hexagonal Zn3In4Ge2 (P-62m) was studied in ML-r2SCAN meta-GGA, where its maximum plasma energy ħω_p equals 6.8 eV. Within ML-r2SCAN meta-GGA, monoclinic LaAu9Ga3 (C2/m) is found to have a maximum plasma energy ħω_p of 5.1 eV.